Approximate values: calculated results with some random noise added.

What does approximate HSE give for the binding energy for neutral defects (positive = bound) of a defect pair of a vacant Ti site and H in an interstitial position (Va_Ti–Hᵢ) in rutile (TiO₂) (remark: sensitive to the host's soft mode; the host may rearrange around v_Ti–H_i(0); the host may rearrange around v_Ti(0))? about 2.0 eV.
The approximate r²SCAN data give the energy at the In site in bulk InP relative to the main interface site for Ge substituting for Ga or In at the In₀.₅Ga₀.₅As/InP(001) interface (1.43×10¹⁴/cm²) as 0.1 eV.
The change in electron Schottky barrier height for Si-site Al at the junction of amorphous Ti₀.₅₀(Si,Ge)0.50 with Si₀.₅Ge₀.₅ (sample no. 4, layer 3, site no. 1, local environment: 3 Ge, 1 Si), according to approximate HSE06 (VASP, unrelaxed), is about 0.44 eV.
As for a solid solution of molybdenum in nickel at a temperature of 400 K, the E_seg,min with approximate r²SCAN comes out at -0.23 eV.
For In substituting for Al or Ga at the Al₀.₂₅Ga₀.₇₅N/GaN(0001) interface (0.71×10¹⁴/cm²), approximate r²SCAN gives the segregation energy from bulk GaN as -0.09 eV.
Next is a defect pair of F incorporated on the O sublattice and Ge incorporated on the Zr sublattice (FO–GeZr) in baddeleyite (ZrO₂), where approximate HSE puts the binding energy for EF at the CBM (positive = bound) at about 0.2 eV.
For the Qd of vacancy-mediated Mo diffusion on the Ru sublattice in Ru, approximate r²SCAN yields 4.90 eV.
Q: What is the approximate HSE binding energy for EF at the CBM (positive = bound) for a defect pair of In incorporated on the Ga sublattice and Be in an interstitial position (In_Ga–Beᵢ) in GaN? A: -0.11 eV.
